Rough figures, taken from calculations and perturbed at random

Task: estimate the approximate HSE06 result for C on the Al sublattice in the first coordination shell of the Zn-on-Al substitution in alpha-Al2O3 in R-3c.
Answer: binding energy (positive if they attract) (C_Al(+2) + Zn_Al(0) → C_Al–Zn_Al(+2)) 0.84 eV

Task: estimate the approximate HSE06 result for the 1NN complex of the S-on-O substitution with the Lu-on-Hf substitution in monoclinic HfO2 (remark: a level of Lu_Hf–S_O may be missing).
Answer: binding energy (positive if they attract) (between neutral defects) 1.39 eV